Machine-learning estimates, not calculations

Compound, Method, Remark, Work per unit area to separate the interface into two free surfaces [J m⁻²]
cubic ruthenium monosilicide (110) on cubic argon(110), ML-estimated r²SCAN+rVV10, -, 0.18
hexagonal zirconium(0001) on monoclinic niobium ditelluride (20-1), ML-estimated r²SCAN+rVV10, -, 2.11
tetragonal MnPd(110) on orthorhombic zirconium monogermanide (001), ML-estimated r²SCAN+rVV10, -, 2.94
cubic cobalt(100) on orthorhombic nickel diantimonide (010), ML-estimated r²SCAN+rVV10, -, 2.25
hexagonal Sc5Ge3(10-10) on hexagonal Al5C3N(0001), ML-estimated r²SCAN+rVV10, this method failed a lab check: work of separation, 1.69
cubic PaIr3(100) on cubic aluminum antimonide (100), ML-estimated r²SCAN+rVV10, this method failed a lab check: work of separation, 3.65
hexagonal Ru7B3(11-20) on trigonal Co2AlSi2(11-20), ML-estimated r²SCAN+rVV10, -, 4.5
tetragonal Mn3Ga(001) on tetragonal Zr3Ge(100), ML-estimated r²SCAN+rVV10, -, 3.22
monoclinic Nb2Se3(10-1) on tetragonal MnGa(001), ML-estimated r²SCAN+rVV10, -, 1.75
rhombohedral scandium chloride (0001) on trigonal Li2CeP2(0001), ML-estimated r²SCAN+rVV10, -, 0.24
tetragonal SrGa4(101) on trigonal GST(0001), ML-estimated r²SCAN+rVV10, this method failed a lab check: work of separation, 0.82
I41/amd Sn(100) on P63/mmc La(0001), ML-estimated r²SCAN+rVV10, -, 2.32
cubic bismuth ruthenate (111) on rhombohedral barium hexafluorosilicate (11-20), ML-estimated r²SCAN+rVV10, this method failed a lab check: work of separation, 0.52
orthorhombic iron carbide (010) on cubic SrTl(110), ML-estimated r²SCAN+rVV10, -, 1.99
hexagonal SrPd5(0001) on cubic ScPd3(111), ML-estimated r²SCAN+rVV10, -, 3.55
P63/mmc C(0001) on I41/amd Mo2N(101), ML-estimated r²SCAN+rVV10, -, 1.37